Hint: C0.92Si0.08 has an ML-estimated forbidden gap of 2.6 eV.

Hint: CeCu0.57In1.43 has an ML-estimated elastic constant C11 of 127 GPa.

Hint: Rh0.23Fe0.77O2H has an ML-estimated forbidden gap of 2.0 eV.

Hint: K2Zn3Se3.96Te0.04 has an ML-estimated forbidden gap of 2.8 eV.

Hint: Amm2 NdInTe2 has an ML-estimated forbidden gap of 1.1 eV.

Hint: TeLa2 has an ML-estimated formation enthalpy of -1.15 eV per atom.

Hint: Co2SrSe9 has an ML-estimated melting point of 899 K.

Hint: NaC3 has an ML-estimated bulk modulus B of 26.2 GPa.

Hint: Fe3GaS2 has an ML-estimated thermal conductivity κ of 0.100 W/(cm K).

Hint: CoCaAsO has an ML-estimated Debye temperature of 370 kelvin.

Hint: KCd4In5Se12 has an ML-estimated forbidden gap of 1.8 eV.

Hint: LaLiGeO4 has an ML-estimated dielectric constant of 19.

Hint: Rb3AsI3 has an ML-estimated bulk modulus B of 8.3 GPa.

Hint: LaCl3O12 has an ML-estimated thermal conductivity κ of 0.0097 W/(cm K).

Hint: Nb4ErSe8 has an ML-estimated forbidden gap of 0.79 eV.

Hint: C4H19K19Hg7N4Te19 has an ML-estimated forbidden gap of 1.7 eV.